Estimates, from a fitted model

Columns: ML-estimated linear thermal expansion coefficient [10⁻⁶/K]; ML-estimated bulk modulus B [GPa]; ML-estimated shear modulus [gigapascals]; ML-estimated melting point [K]; ML-estimated formation enthalpy [eV/atom]
KCl$_{0.95}$I$_{0.05}$ is 39.0 17.5 8.9 1004 -2.24
Cr$_{2}$SeO$_{6}$ is 6.9 185 102 1557 -1.67
InWC$_{3}$N is 5.6 159 89 1735 0.09
LiB$_{2}$O$_{6}$Cl is 31.9 27.1 18.4 577 -1.45
Er$_{3}$Fe$_{3}$H$_{2}$O$_{10}$ is 9.1 163 66 1588 -2.56
Hf2SIr is 7.7 185 69 2312 -1.25
Nb$_{0.92}$Ta$_{0.08}$O [Pm$\bar{3}$m, cubic] is 6.6 237 131 2113 -2.23
Cr2NbS4 is 11.8 79 47.0 1498 -1.05
Y2RhB is 10.2 93 33.2 1484 -0.67
LiS3 is 31.5 20.1 12.6 556 -0.59
TiFe$_{2}$Al$_{0.6}$Ga$_{0.4}$ is 11.8 178 99 1589 -0.37
RbC10NF14 is 35.8 9.1 4.15 373 -1.26
Ba$_{2}$Ta$_{0.25}$Nb$_{0.75}$RhO$_{6}$ is 9.0 161 85 2190 -2.74
CsCr(SiO$_{3}$)$_{2}$ is 8.6 89 53 1753 -2.82
Ni₄SmSb₁₂ is 12.7 86 46.2 1148 -0.31
Ge0.2Si0.8C is 2.8 218 188 2563 -0.29
PbTi$_{0.62}$Nb$_{0.38}$O$_{3}$ is 7.7 88 45.2 1422 -2.43
K$_{0.98}$Na$_{0.02}$AlSiO$_{4}$ is 11.8 57 34.9 1572 -3.15
RbAlSi$_{2}$O$_{6}$ is 9.9 55 39.9 1582 -3.14
EuGdO$_{3}$ is 8.6 142 65 2418 -3.62
Zr(TeS4)2 is 14.7 20.1 13.4 806 -0.48
Er12S [R-3m] is 12.7 51 27.6 1641 -0.37
TiAlGa$_{2}$ is 13.5 102 84 1461 -0.42
Na$_{2}$V$_{2}$S$_{3}$O$_{12}$ is 18.8 39.4 25.2 976 -1.96